Learned estimates of DFT results for known or invented materials (not calculations)

[ML-HSE06] rhombohedral Fr2CdTe2 in R3, #146: estimated E_gap = 2.19 eV
[ML-r2SCAN+U] monoclinic V4Fe3Mo3AsO21 in P21/m, #11 (remark: without LO-TO splitting): highest-frequency Γ mode without LO–TO splitting = 966 cm^-1
[ML-r2SCAN+rVV10 with HSE06 band edges] monoclinic HfZrO4(001) [ferroelectric hafnia (100)] on CaGeN2(110): valence-band offset (HfZrO4 minus CaGeN2) = -1.99 eV
[ML-r2SCAN+rVV10] tetragonal LiCuSe in P4/nmm, #129, neutral Cu vacancy, copper chemical potential at its upper limit: formation energy E_f = -0.26 eV
[ML-HSE06 + spin-orbit coupling] Mg0.375Zn0.625O/Mg0.1875Zn0.8125O heterostructure grown on In0.125Ga0.875N(0001) (remark: this method failed a lab check): conduction-band offset (Mg0.1875Zn0.8125O minus Mg0.375Zn0.625O) = -0.28 eV
[ML-r2SCAN] rhombohedral Ba24Nb15VO64 in R3m, #160: electronic dielectric constant = 3.86
[ML-r2SCAN+rVV10 with HSE06 band edges] Tl(0001) on NaCl(001) (rock salt structure): electron Schottky barrier = 2.48 eV
[ML-r2SCAN+rVV10] Ca2N contact to 1L-PtS2: unrelaxed work of separation W_sep = 2.19 J m-2
[ML-r2SCAN] K2Pt2Sn in C2/c: plasma energy = 2.63 eV
[ML-r2SCAN+U] orthorhombic MgHf2O5 in Cmcm, #63, neutral Mg vacancy, magnesium chemical potential at its upper limit: formation energy E_f = 9.56 eV
[ML-r2SCAN+rVV10 with HSE06 band edges] Bi(0001)–CaWO4(112) interface: electron Schottky barrier = 1.25 eV
[ML-HSE06] triclinic Ca3Mn8CuSb16O37 in P-1, #2: estimated E_gap = 2.20 eV